Estimates from a network trained on simulations for known or invented materials (not calculations)

With ML-RPBE, we obtain for a (211)-oriented A15 Cr3Si surface a carbon adsorption energy calculated with the RPBE functional of 1.42 eV.
With ML-r2SCAN+D4, we obtain for a (11-2)-oriented VSe2I2 surface (C2/m) a surface energy γ of 0.16 J/m².
Calculations on Ba4ZnO5 (R3m) (300 K) with ML-r²SCAN yield a monoisotopic lattice thermal conductivity of 1.60 W/mK.
With ML-r²SCAN, we obtain for amorphous Mo59Pt15Si26 (remark: a learned potential made the glass; the modulus is about 15% above a fully relaxed glass's) a Young modulus of 186 GPa.
With an ML model of a dielectric-dependent hybrid + spin-orbit coupling, we obtain for the interface of β-In0.25Ga1.75O3 with β-Al0.5In0.5GaO3 (substrate: β-Al0.25Ga1.75O3(−201)) (remark: this method failed a lab check) a conduction band offset Ec(β-Al0.5In0.5GaO3) − Ec(β-In0.25Ga1.75O3) of 0.13 eV.
With ML-r²SCAN, we obtain for Mg3ZnTe4 (P-4m2) an electronic dielectric constant of 5.56.
Calculations on Pd2FeGa (I4/mmm) with ML-r²SCAN yield a G-modulus of 46.7 GPa.
Calculations on the interface of GaAs0.9375P0.0625 with In0.3125Ga0.6875P (substrate: InAs(110)) with ML-HSE06 + spin-orbit coupling (remark: this method failed a lab check) yield a conduction band offset Ec(In0.3125Ga0.6875P) − Ec(GaAs0.9375P0.0625) of 0.30 eV.
Calculations on CaInAlSb2Te (P63mc) with ML-r2SCAN+rVV10 yield a ΔHf of -0.69 eV atom⁻¹.
Calculations on a (102)-oriented Zr3GeTe3 surface (P21/m) with ML-GGA-PBEsol yield a WF of 4.53 eV.
With ML-r2SCANh, we obtain for K2Rh2GeO6 (R3) a predicted band gap Eg of 3.02 eV.
With ML-r²SCAN, we obtain for SeOF2 (Pca21) a CBM effective mass of 1.91 m₀.